Surrogate-model predictions

Calculations on Cd(0001)/NaTaO3(001) with ML-estimated r2SCAN+rVV10 (remark: this method failed a lab check: a work of adhesion's change between two substrates) yield a work of separation of 0.45 J/m².